ML-r2SCAN gives MgH4C4O6 [No. 15] a static permittivity of 4.4.
ML-PBEsol+U predicts that TaEuS4 [No. 12] has a static permittivity of 27.
ML-r2SCAN gives AlPd2Nb2Sb [No. 122] a static permittivity of 29.
ML-r2SCAN+rVV10 predicts that Be2Al5Te2P3S3 [P-1] has a static permittivity of 9.
ML-r2SCAN predicts that CdLi2SiS4 [No. 31] has a static permittivity of 7.
ML-HSEsol gives CdCu2SiTe4 [No. 121] a static permittivity of 11.
ML-r2SCAN predicts that Ti14GePdO32 [No. 16] has a static permittivity of 66.
ML-r2SCANh gives NbHoSr2O6 [No. 157] a static permittivity of 27.
ML-r2SCAN predicts that Ce2PoO2 [No. 139] has a static permittivity of 30.
ML-r2SCANh gives Sc3CuO5 [No. 12] a static permittivity of 15.
ML-r2SCAN and r2SCAN+rVV10 predicts that AuPb15Bi6KS26 [No. 4] has a static permittivity of 66.
ML-r2SCAN gives Ca6Mg(CO3)7 [R-3] a static permittivity of 9.
ML-r2SCAN and r2SCAN+rVV10 gives HfScAgS4 [No. 74] a static permittivity of 20.
ML-r2SCAN predicts that InEu2SbO7 [No. 74] has a static permittivity of 17.
ML-r2SCAN predicts that GaK4F7 [No. 2] has a static permittivity of 7.
ML-HSEsol gives Sn2TeBr2 [No. 12] a static permittivity of 46.